Machine-learning estimates, not calculations

orthorhombic InGaN2 (010) [wurtzite (10-10)] on hexagonal K3P (10-10) | surrogate r2SCAN+rVV10 | work of separation 1.1 J/m²
P4/nmm ZrSiSe(001) on I23 Bi12GeO20(100) | surrogate r2SCAN+rVV10 (remark: this method failed a lab check: work of separation) | work of separation 0.4 J/m²
P4/mmm TiAlN2(110) [rock salt (100)] on P63/mmc CuAlO2(10-10) | surrogate r2SCAN+rVV10 (remark: this method failed a lab check: work of separation) | work of separation 1.6 J/m²
tetragonal BaSrTi2O6 (110) [perovskite (100)] on tetragonal LaOF (001) | surrogate r2SCAN+rVV10 | work of separation 2 J/m²
cubic ScS (100) on defect chalcopyrite ZnAl2Te4 (100) | surrogate r2SCAN+rVV10 (remark: this method failed a lab check: work of separation) | work of separation 0.4 J/m²
Ta2Si (101) covered by Sr (111) | surrogate r2SCAN+rVV10 (remark: this method has passed no lab check, and failed one on pairs that react) | work of separation 1.8 J/m²
Im-3m K(110) on Pnma NaMgF3(001) | surrogate r2SCAN+rVV10 (remark: this method failed a lab check: work of separation) | work of separation 0.3 J/m²
hexagonal PtSn (10-10) on rhombohedral NaHoS2 (10-14) | surrogate r2SCAN+rVV10 (remark: this method failed a lab check: work of separation) | work of separation 0.8 J/m²
P63/mmc PtSb(10-10) on Fm-3m VN(100) | surrogate r2SCAN+rVV10 | work of separation 0.9 J/m²
cubic Cu3TaSe4 (110) on cubic BaSe (100) | surrogate r2SCAN+rVV10 | work of separation 0.6 J/m²
tetragonal HgCdTe2 (001) [zincblende (100)] on trirutile MgSb2O6 (001) | surrogate r2SCAN+rVV10 | work of separation 0.6 J/m²
hexagonal BN (0001) on rhombohedral ZnPdF6 (0001) | surrogate r2SCAN+rVV10 | work of separation 0.7 J/m²